triclinic CsSb₂I₇ (0 1 1) surface in P1̄, from the bulk band edges; ML-r2SCAN+rVV10; E_vac − E_VBM 6.16 eV
trigonal Sc₅S₂ in P3̄m1; ML-r²SCAN; estimated energy band gap 0.00 eV
YH₂ in contact with InGaAs₂ (001); ML-r²SCAN; interface energy -0.56 J/m²
Fm-3m K2Se(110) on P-3m1 Mg3Sb2(0001), fit 2; ML-r2SCAN+rVV10 with HSE06 band edges; valence band step from the substrate to the film -2.18 eV
rhombohedral Mg₂MnWO₆ in R3; ML-r2SCAN+U and HSE06; ε_inf 4.23
Y2MgGa2Pt2 in P21; ML-r²SCAN; formation energy -1.02 eV per atom
tetragonal manganese dioxide (MnO₂) in P4₂/mnm, oxygen vacancy (Vac_{O}) diffusion, path: the easiest; ML-r2SCAN on a learned potential's paths; migration energy 1.56 eV
fcc Au (100) contact to β-NaN₃ (011̄2); ML-r2SCAN+rVV10 with HSE06 band edges (remark: this method failed a lab check); Schottky barrier height for electrons 3.43 eV
La3Al2H7 in I4/mmm; ML-r²SCAN; bulk modulus K 74 GPa
Pd (111)/rutile-structured TiO₂ (101); ML-r2SCAN+rVV10 (remark: this method failed a lab check); W_sep 1.22 J/m²
a-Si₀.₄₆Al₀.₃₂Ba₀.₂₂O₀.₅₂₇N₀.₇₂₈; ML-r2SCAN with HSE06's shift (remark: a learned potential made the glass; this method failed a lab check); estimated Tauc gap energy ET 4.17 eV
Hg2SrZnS4 in I-42m, (110) surface; ML-r2SCAN+rVV10; surface energy γ 0.49 J/m²